Si2O3H2 (#183) by ML-r²SCAN => shear modulus 13 GPa
ZnF2(101) on a Cr2O3(0001) substrate by ML-r2SCAN+rVV10 (remark: this method failed a lab check) => work of separation 1.4 J/m²